R-3 CaSnO3 (10-14) covered by P-3m1 La2O3 (01-11), fit 3 by ML-r²SCAN+rVV10 with HSE06 band edges -> valence band offset of the film with respect to the substrate 0.89 eV
Ta2Ba5O9Br2 in P6_3/mmc by ML-DFT (r2SCAN) -> hole effective mass 3.00 mₑ
AgIrLa4 in F-43m by ML-DFT (r2SCAN) -> heat of formation -0.44 eV per atom
Al0.3125In0.6875P/Al0.0625Ga0.9375As0.9375Sb0.0625 heterostructure (substrate: AlAs0.875P0.125(001)) by ML-HSE06+SOC (remark: this method failed a lab check) -> valence band offset of the first layer with respect to the second layer -0.64 eV
Ti12O23(O2) in C2/m by ML-DFT (r2SCAN) -> electron effective mass 3.7 mₑ
rock-salt magnesium oxide, H at an interstitial site by an ML model of the study of a defect (r²SCAN, against HSE06's band edges) (remark: further charges may be stable) -> defect formation energy (DFE) with EF at the center of the band gap, under defect-favoring growth conditions 2.67 eV
Au10Pd5Ni12 in R3 by ML-DFT (r2SCAN) -> B0 171 GPa
F-43m CuI (110) grown on Fm-3m Be2C (111) by ML-r²SCAN+rVV10 (remark: this method failed a lab check) -> work of interfacial separation 0.24 J/m²
Zr2N2O in P2_1/m by ML-DFT (r2SCAN) -> heat of formation -2.37 eV per atom
CaTiO3 in R3c by ML-DFT (r2SCAN) -> static dielectric constant 49.8
BiLa3S6 in Cmc2_1 by ML-hybrid DFT (HSE06) -> optical dielectric constant 6.51
CoAl21Mn14Ti23 in R-3m by ML-DFT (r2SCAN) -> B0 109 GPa
amorphous Al39Cr33Si28 oxide by ML-r²SCAN+rVV10 (remark: a learned potential made the glass) -> density ρ 3.19 g/cm³
Ti3Al2Si2O13 in P31m by ML-DFT (r2SCAN) -> static dielectric constant 14.9
BaZrO3/Sr0.5Pb0.5Zr0.25Hf0.75O3 heterostructure (substrate: SrZr0.75Sn0.25O3(001)) by an ML model of a dielectric-dependent hybrid+SOC (remark: this method failed a lab check) -> conduction band offset of the second layer with respect to the first layer 0.13 eV
Li2Se2O7 in Pnma by ML-hybrid DFT (HSE06) -> predicted energy band gap 5.45 eV
P6_3mc BeO (10-10) covered by F-43m GaSb (100) by ML-r²SCAN+rVV10 with HSE06 band edges -> valence band offset of the film with respect to the substrate 4.92 eV
Fm-3m Al (111) on top of I4/mcm Ba3TiS5 (001) by ML-r²SCAN+rVV10 with HSE06 band edges (remark: this method failed a lab check) -> ΦBn 0.56 eV
Bi3PO3 in P-1 by ML-r²SCAN+rVV10 -> electron effective mass 0.41 mₑ
MgSi10C10 in R3m by ML-DFT (r2SCAN) -> B0 212 GPa
Zn12Mg3Li2SiN12 in P-31m by ML-hybrid DFT (HSE06) -> predicted energy band gap 1.44 eV
Bi4Pb3Zn3 in P4/m, (111) surface plane by ML-DFT (r2SCAN) -> surface energy 0.30 J/m²
amorphous Co–Si (82 at.% Co and 18 at.% Si, density 2.133 g/cm³) by ML-r²SCAN+rVV10 (remark: a learned potential made the glass) -> Young modulus 176 GPa
1L-Bi2Te3 contacted by Pd (111) by ML-r²SCAN+rVV10 -> unrelaxed work of separation W_sep 1.86 J/m²